Estimated by a model fitted to DFT

trinickel silicide (100)/silver gallium telluride (110) by estimated r2SCAN+rVV10 (remark: this method failed a lab check: work of separation) → interfacial work of separation 2.31 J m-2
ruthenium aluminide (100)/tin monoxide (001) by estimated r2SCAN+rVV10 (remark: this method failed a lab check: work of separation) → interfacial work of separation 2.23 J m-2
iron(100)/vanadium(100) by estimated r2SCAN+rVV10 → interfacial work of separation 6.3 J m-2
ruthenium diphosphide (010)/silica(101) (I-42d) by estimated r2SCAN+rVV10 → interfacial work of separation 1.78 J m-2
lanthanum oxychloride (001)/bismuth disulfide (10-1) by estimated r2SCAN+rVV10 → interfacial work of separation 0.4 J m-2
lead fluoride (111)/Sr2PdO3(001) by estimated r2SCAN+rVV10 → interfacial work of separation 0.7 J m-2
hafnium dihydride (101)/Ho2O2Se(0001) by estimated r2SCAN+rVV10 (remark: this method failed a lab check: work of separation) → interfacial work of separation 1.42 J m-2
chromium dioxide (110)/zinc orthostannate (100) [spinel (110)] by estimated r2SCAN+rVV10 (remark: this method failed a lab check: work of separation) → interfacial work of separation 1.68 J m-2
A15 tungsten(111)/KLaO2(0001) by estimated r2SCAN+rVV10 (remark: this method failed a lab check: work of separation) → interfacial work of separation 0.53 J m-2
rhodium(111)/calcium(110) by estimated r2SCAN+rVV10 → interfacial work of separation 3.05 J m-2
thorium dioxide (110)/strontium metatantalate (100) by estimated r2SCAN+rVV10 → interfacial work of separation 1.47 J m-2
Pm-3m TaIr3(100) on Pnma PdSi(111) by estimated r2SCAN+rVV10 → interfacial work of separation 4.83 J m-2
zinc gallium telluride (100)/praseodymium oxychloride (001) by estimated r2SCAN+rVV10 → interfacial work of separation 0.2 J m-2
CuAu(101)/orthorhombic bismuth vanadate (010) by estimated r2SCAN+rVV10 (remark: this method failed a lab check: work of separation) → interfacial work of separation 0.78 J m-2
R-3m TlSbTe2(0001) on R3m InSe(0001) by estimated r2SCAN+rVV10 → interfacial work of separation 0.17 J m-2
YGe(111)/Nb5Te4(110) by estimated r2SCAN+rVV10 → interfacial work of separation 1.14 J m-2
calcium(111)/ThNi2(0001) by estimated r2SCAN+rVV10 → interfacial work of separation 3.07 J m-2
ThRh3(100)/NbGa3(001) by estimated r2SCAN+rVV10 → interfacial work of separation 4.49 J m-2
lithium(110)/Nb3Te(111) by estimated r2SCAN+rVV10 → interfacial work of separation 1.86 J m-2
zirconium dihydride (101)/zirconium disilicide (001) by estimated r2SCAN+rVV10 → interfacial work of separation 2.17 J m-2
cesium zirconium chloride (110)/scandium aluminate (100) by estimated r2SCAN+rVV10 → interfacial work of separation 0.44 J m-2
iron monoboride (110)/Ba3In2O6(001) by estimated r2SCAN+rVV10 (remark: this method failed a lab check: work of separation) → interfacial work of separation 1.33 J m-2
hafnium tritelluride (001)/tantalum(100) by estimated r2SCAN+rVV10 → interfacial work of separation 2.59 J m-2
molybdenum(110)/tungsten mononitride (10-10) by estimated r2SCAN+rVV10 → interfacial work of separation 3.49 J m-2
P4/nmm ZrS(001) on Pnma HfSi(001) by estimated r2SCAN+rVV10 → interfacial work of separation 1.49 J m-2
TiTc(110)/indium monotelluride (111) by estimated r2SCAN+rVV10 → interfacial work of separation 2.19 J m-2
hexagonal yttrium disilicide (11-20)/KErS2(0001) by estimated r2SCAN+rVV10 (remark: this method failed a lab check: work of separation) → interfacial work of separation 0.37 J m-2
Co2Al9(001)/palladium diarsenide (100) by estimated r2SCAN+rVV10 → interfacial work of separation 2.38 J m-2
hafnium pentatelluride (010)/NbIr(100) by estimated r2SCAN+rVV10 → interfacial work of separation 1.98 J m-2
P4/mmm PdHg(110) on Cmcm LaRh(010) by estimated r2SCAN+rVV10 → interfacial work of separation 2.05 J m-2
tantalum disilicide (10-10)/nickel monoboride (111) by estimated r2SCAN+rVV10 → interfacial work of separation 3.49 J m-2
P21/m HfTe3(001) on I-42d CaGeN2(001) by estimated r2SCAN+rVV10 (remark: this method failed a lab check: work of separation) → interfacial work of separation 0.51 J m-2